| Compound | Symmetry | System | Method | Lattice thermal conductivity in 100 nm grains [W/(m K)] |
|---|---|---|---|---|
| Ba$_3$Sr$_2$CaTe$_6$ | C2/m | evaluated at temperature T = 300 K | ML-r2SCAN+rVV10 | 3.08 |
| K$_8$SnP$_4$ | Fd$\bar{3}$m | evaluated at temperature T = 300 K | ML-r²SCAN | 0.87 |
| Sn$_2$Cl$_3$ | P2$_1$/m | evaluated at temperature T = 300 K | ML-r2SCAN+rVV10 | 0.53 |
| BaVO$_3$Br | Pnma | evaluated at temperature T = 300 K | ML-r²SCAN | 1.97 |
| Na$_4$UO$_5$ | I4/m | evaluated at temperature T = 300 K | ML-r²SCAN | 3.56 |
| BiAuSc$_2$O$_6$ | Ibca | evaluated at temperature T = 300 K | ML-r²SCAN | 2.58 |
| PtSe$_2$ | R$\bar{3}$m | evaluated at temperature T = 300 K | ML-r2SCAN+rVV10 | 18.5 |
| CsLiMg$_2$O$_3$ | P2$_1$/c | evaluated at temperature T = 300 K | ML-r²SCAN | 2.73 |
| LuThO$_2$(O$_2$) | Cm | evaluated at temperature T = 300 K | ML-r²SCAN | 7.0 |
| ordered SrTe$_{0.8}$Se$_{0.2}$ | Immm | evaluated at temperature T = 300 K | ML-r2SCAN+rVV10 | 4.23 |
| Hf$_3$N$_4$ | R$\bar{3}$m | evaluated at temperature T = 300 K | ML-r²SCAN | 4.16 |
| LaGeSbO | Cc | evaluated at temperature T = 300 K | ML-r²SCAN | 2.03 |